Machine-learning estimates, not calculations

Compound  Theory  Remark  Ideal work of separation [J/m2]
CaNb$_{2}$O$_{4}$(011) covered by Cu$_{3}$Al(100)  estimated r2SCAN+rVV10  this method failed a lab check: work of separation  1.8
BaAl$_{2}$Te$_{4}$(100) covered by Ta$_{2}$C(0001)  estimated r2SCAN+rVV10  this method failed a lab check: work of separation  2
BaAl$_{2}$O$_{4}$(0001) covered by LaCu$_{2}$(10-11)  estimated r2SCAN+rVV10  this method failed a lab check: work of separation  1.6
SrSnO$_{3}$(010) covered by SrRuO$_{3}$(010)  estimated r2SCAN+rVV10  this method failed a lab check: work of separation  3.1
K$_{2}$Se(111) covered by CdTe(111)B  estimated r2SCAN+rVV10  -  0.6
R-3m SrUO4(01-12) on P-1 Bi4O7(010)  estimated r2SCAN+rVV10  -  0.6
Ti$_{2}$AlN(0001) covered by Cs(100)  estimated r2SCAN+rVV10  -  1
Ti$_{3}$SiC$_{2}$(0001) covered by Ti$_{3}$InN(111)  estimated r2SCAN+rVV10  -  4.7
Li(100) covered by MoSi$_{2}$(001)  estimated r2SCAN+rVV10  -  2.3
Ho(0001) covered by Ra(110)  estimated r2SCAN+rVV10  -  1.2
GaF$_{3}$(10-14) covered by Ni$_{3}$Si(110)  estimated r2SCAN+rVV10  this method failed a lab check: work of separation  1.3
P6/mmm TaB2(0001) on R-3c Ga2O3(01-12)  estimated r2SCAN+rVV10  this method failed a lab check: work of separation  3.3
W$_{2}$C(010) covered by ZrB$_{12}$(111)  estimated r2SCAN+rVV10  -  5.3
CuGaS$_{2}$(101) covered by K$_{2}$Te(110)  estimated r2SCAN+rVV10  -  0.7
LaGaO$_{3}$(001) covered by CoAl(110)  estimated r2SCAN+rVV10  this method failed a lab check: work of separation  1.5
Cmcm ZrSi2(010) on Fm-3m HfC(100)  estimated r2SCAN+rVV10  -  2.5
Co$_{2}$MnSn(111) covered by monoclinic MoO$_{2}$(010)  estimated r2SCAN+rVV10  -  2.5
Imm2 Cu2SnTe3(010) on P63mc InN(11-20)  estimated r2SCAN+rVV10  this method failed a lab check: work of separation  0.9
Fm-3m ThN(100) on Fm-3m LaMg3(110)  estimated r2SCAN+rVV10  -  1.5
MgGeN$_{2}$(100) covered by ZrPtGe(001)  estimated r2SCAN+rVV10  this method failed a lab check: work of separation  2.2
AuSn(10-11) covered by CoGe(110)  estimated r2SCAN+rVV10  -  2.2
TiAlN$_{2}$(110) [rock salt (100)] covered by NiB(110)  estimated r2SCAN+rVV10  -  2.3
Fe$_{2}$O$_{3}$(10-11) covered by BaWO$_{4}$(001)  estimated r2SCAN+rVV10  -  0.9
LaGaO$_{3}$(110) covered by monoclinic MoO$_{2}$(10-1)  estimated r2SCAN+rVV10  this method failed a lab check: work of separation  1.2